Surrogate-model predictions

polar orthorhombic HfO₂ [No. 29], W–Mn defect pair (W_Hf–Mnᵢ) | ML-predicted HSE06 (remark: shallow levels aren't counted) | (4-/5-) level's depth below the conduction band minimum 0.47 eV
Si, substitutional Pt dopant paired with vanadium in an interstitial position | estimated HSE06 (remark: shallow levels aren't counted) | (+/0) level relative to the valence band maximum 0.62 eV
wurtzite AlN [P63mc], Fe on Al's site next to Nb on Al's site | ML-predicted HSE06 | E_bind (positive = bound) for Fe_Al⁰ + Nb_Al²⁺ ⇌ (Fe_Al–Nb_Al)²⁺ 0.06 eV
GaN, Li–Na defect pair (Liᵢ–Naᵢ) | ML-predicted HSE06 | E_bind (positive = bound) for Liᵢ⁺ + Naᵢ⁺ ⇌ (Liᵢ–Naᵢ)²⁺ -0.29 eV
α-Al2O3 [R-3c], Lu on Al's site next to interstitial Mn | ML-HSE06 (remark: shallow levels aren't counted) | (3+/2+) level relative to the valence band maximum 1.72 eV
4H-SiC [No. 186], N–Ru defect pair (N_C–Ru_Si) | estimated HSE06 | E_bind (positive = bound) for N_C⁺ + Ru_Si⁻ + e⁻ ⇌ (N_C–Ru_Si)⁻ 1.34 eV
zinc-blende Si₀.₅Ge₀.₅, C–N defect pair (C_Si–Nᵢ), compositionally ordered alloy | ML-HSE06 (remark: shallow levels aren't counted) | (+/0) level relative to the valence band maximum 0.19 eV
GaAs, B–Mo defect pair (B_Ga–Mo_Ga) | ML-estimated HSE06 (remark: shallow levels aren't counted) | (2+/+) level's depth below the conduction band minimum 1.17 eV